Estimates, from a fitted model

For each compound: ML-estimated band gap [eV]; ML-estimated Young's modulus [GPa]; ML-estimated thermal conductivity [W/(cm K)]; ML-estimated formation enthalpy [eV atom⁻¹]; ML-estimated volume modulus [GPa]
cubic lead disulfide (Pa-3, No. 205) is 1.14, 57, 0.014, -0.36, 55
Ga2Si0.85Ge0.15PbSe6 is 2.14, 45.1, 0.0064, -0.63, 35.0
Cu3NbS3.91Se0.09 is 2.57, 62, 0.038, -0.71, 43.2
Na5H7Se is 4.19, 37.0, 0.029, -0.44, 21.9
NaLiAs2O4 is 4.15, 49.8, 0.019, -1.75, 33.9
lead silver selenide Pb0.8Ag0.2Se is 0.40, 55, 0.0058, -0.41, 49.9
CsLaCdSe3 is 2.74, 31.8, 0.0073, -1.59, 21.8
manganese mercury telluride MnHg4Te5 is 0.41, 36.6, 0.008, -0.25, 39.3
Fe0.72Co0.28Sb2S4 is 0.85, 49.6, 0.013, -0.37, 38.1
Ca5Fe14O26 is 1.61, 197, 0.057, -2.07, 176
cesium samarium barium telluride CsSmBaTe3 is 2.18, 32.8, 0.009, -1.72, 22.0
strontium arsenide Sr5As3 is 0.79, 55, 0.013, -1.19, 40.5
bismuth potassium telluride Bi13K9Te24 is 0.53, 38.1, 0.0076, -0.51, 28.1
Tl2Zn3Se4 is 1.97, 45.1, 0.008, -0.65, 33.4
cesium potassium indium chloride Cs2KInCl6 is 4.83, 23.7, 0.0073, -2.01, 18.3
strontium barium aluminum telluride Sr0.7Ba0.3Al2Te4 is 2.19, 38.7, 0.008, -1.04, 26.0